Every entry in this file is a machine-learned estimate of what the listed functional would return, not a calculated or measured result. Some random noise has been added.

With exchange and correlation described by surrogate r2SCAN, the relaxed interfacial work of separation for Pb(001) on caesium chloride-type RuSi(110) with 1.17 ML of H between them (remark: not checked against measurements) is 0.45 J/m2.
The work of adhesion (energy per area to part the interface into relaxed surfaces, leaving the impurity where the energy is lower) that surrogate r2SCAN+rVV10 assigns to Sn(100) bonded to Co-ended FeSi-type CoSi(111) with 4.5 atoms of H per square nanometre in between (remark: this method has passed no lab check, and failed one on pairs that react) is about 1.33 J/m2.
What does surrogate r2SCAN+rVV10 give for the relaxed interfacial work of separation of Au(111) on Si-ended La2SiO5(010) (X1 oxyorthosilicate structure) with a sheet density of 8.1e14 Ti atoms per cm² trapped beneath the film (remark: this method failed a lab check: a work of adhesion's change between two substrates)? 2.01 J/m2.
Surrogate r2SCAN+rVV10 film-substrate work of separation (including relaxation, with the impurity remaining on the surface where it is more stable) for an overlayer of Al3Sc(111) on Sn-ended 211 MAX-type Zr2SnC(0001) with O at 0.94 monolayer coverage at the buried interface (remark: this method has passed no lab check, and failed one on pairs that react): 0.99 J/m².
The surrogate r2SCAN data give the relaxed work of separation (cost per unit area of detaching the film, with the impurity on the more favourable face) for the Ag(111)/NiGe(111) (MnP structure) interface with C at 0.55 monolayer coverage (remark: not checked against measurements) as about 0.98 J/m².
The surrogate r2SCAN film-substrate work of separation (including relaxation, with the impurity remaining on the surface where it is more stable) for Rh(001) on X1 oxyorthosilicate-type La2SiO5(-101) with 2.1 atoms of S per square nanometre between them (remark: not checked against measurements) is 0.5 J/m².
Surrogate r2SCAN+rVV10 | the Ag(001)/anti-anatase-type Mo2N(001) interface after the addition of 2.8 B atoms per square nanometre (remark: this method has passed no lab check, and failed one on pairs that react) | film-substrate work of separation (including relaxation, with the impurity remaining on the surface where it is more stable) | about 1.6 J/m2
For the Pd(111)/α-cristobalite-type SiO2(101) stack with an amount of P equivalent to 1/4 ML between the layers (remark: not checked against measurements), the relaxed work of adhesion at the surrogate r2SCAN level of theory is 0.16 J/m2.
Method: surrogate r2SCAN; property: relaxed separation work (lower of the values for leaving the impurity on the film or on the substrate); structure: Rh(111)/LiGaO2(010) (β-NaFeO2 structure) with 7.5 atoms of S per square nanometre between film and substrate (remark: not checked against measurements); value: about 0.2 J/m².
[surrogate r2SCAN] The film-substrate work of separation (including relaxation, with the impurity remaining on the surface where it is more stable) for a layer of Ag(111) on a substrate of Mo5Si3(101) (W5Si3 structure) with 1/4 ML of O sandwiched between them (remark: not checked against measurements) is 1.3 J/m2.
The table lists the surrogate r2SCAN relaxed adhesion energy (work per area to split the interface, minimized over which surface keeps the impurity) for the Nb(110)/B-type pentoxide-type Nb2O5(111) junction incorporating N at 0.54 monolayer coverage (remark: not checked against measurements) as about 1.2 J/m².
The surrogate r2SCAN+rVV10 work of separation (relaxed, with the impurity staying on whichever surface gives the lower energy) for Au(001) in contact with Y2SiO5(-111) (X2 oxyorthosilicate structure) across an interface containing 13.2 Al atoms per square nanometre (remark: this method failed a lab check: a work of adhesion's change between two substrates) is about 1.34 J/m².
Q: What is the surrogate r2SCAN work of separation (relaxed separated slabs minus the joined interface, per unit area, with the impurity on its preferred side) for the interface between Ni(111) and Ta-ended TaN(0001) (tungsten carbide structure) containing C at an areal density of 12.0 nm^-2 (remark: not checked against measurements)? A: 5.1 J/m².
We consider Pb(001)/Fe2P-type Pd2Si(10-11) with 8.2 atoms of Cl per square nanometre between film and substrate (remark: not checked against measurements), for which the surrogate r2SCAN impurity-modified work of separation is 0.3 J/m2.
According to surrogate r2SCAN+rVV10, the separation energy per unit area (after relaxation, impurity kept on the side that minimizes the energy) for Sn(100) on LiTaO3(11-20) (lithium niobate structure) with Mn at a dose of 2.5e14 cm^-2 where the two meet (remark: this method failed a lab check: a work of adhesion's change between two substrates) equals 0.7 J/m².
Surrogate r2SCAN predicts the relaxed interfacial work of separation for the Nb(110)-on-LiTaO3(10-10) (lithium niobate structure) interface carrying F at an areal density of 10.7 nm^-2 (remark: not checked against measurements) to be 0.4 J/m2.
Method: surrogate r2SCAN; property: relaxed work of separation; structure: the Au(001)/rutile-type IrO2(110) stack with S at 8.8 atoms per nm² between the layers (remark: not checked against measurements); value: 0.4 J/m².
The surrogate r2SCAN+rVV10 data give the relaxed separation work (lower of the values for leaving the impurity on the film or on the substrate) for Ti(0001) bonded to AlF3(10-10) (rhombohedral trifluoride structure) with 0.50 ML of H in between (remark: this method failed a lab check: a work of adhesion's change between two substrates) as about 1.41 J/m².
